Estimates, from a fitted model

# ML-estimated Poisson's ratio; ML-estimated volume per atom [Å³]; ML-estimated formation enthalpy per atom [eV atom⁻¹]
Mo7C3 | 0.28 12.39 -0.13
BiTe2H3O10 | 0.24 11.89 -1.01
Sn2TeClF5 | 0.30 20.4 -2.01
hexagonal Zr6GaSiC4 (P63/mmc) | 0.21 15.11 -0.98
Ga2H2PtCl6 | 0.30 23.5 -0.97
Ti2Na3Ba4N | 0.29 40.0 -0.25
cerium monocarbide (CeC) | 0.29 18.91 -0.47
RbCo | 0.33 39.5 0.25